{"formula": "Rh4Sb4Sc2Y", "sg": "#71", "xc": "ML-r²SCAN", "plasma frequency [eV]": 2.54}
{"formula": "ScNb3Ir2Au", "sg": "Fmm2", "xc": "ML-r²SCAN", "plasma frequency [eV]": 3.98}
{"formula": "AgBa6Ga2", "sg": "#71", "xc": "ML-r²SCAN", "plasma frequency [eV]": 1.42}
{"formula": "Ag4GdIn2Sc", "sg": "#225", "xc": "ML-r²SCAN", "plasma frequency [eV]": 4.34}
{"formula": "CaCoScZn", "sg": "#216", "xc": "ML-r²SCAN", "plasma frequency [eV]": 3.57}
{"formula": "TaMn5Au4", "sg": "Fmm2", "xc": "ML-r²SCAN", "plasma frequency [eV]": 3.14}
{"formula": "Au3Co4Ir2Te9Y18", "sg": "#160", "xc": "ML-r2SCAN+rVV10", "plasma frequency [eV]": 1.52}
{"formula": "Ba5La5Y5Mg4Nb5", "sg": "Cmmm", "xc": "ML-r²SCAN", "plasma frequency [eV]": 1.87}
{"formula": "MoCr5Rh6", "sg": "P2/m", "xc": "ML-r²SCAN", "plasma frequency [eV]": 3.36}
{"formula": "Ge3Ni12Pt", "sg": "#7", "xc": "ML-r²SCAN", "plasma frequency [eV]": 2.63}
{"formula": "CuMg2Si", "sg": "#2", "xc": "ML-r²SCAN", "plasma frequency [eV]": 4.90}
{"formula": "Ir2La2Ru15", "sg": "#166", "xc": "ML-r²SCAN", "plasma frequency [eV]": 3.35}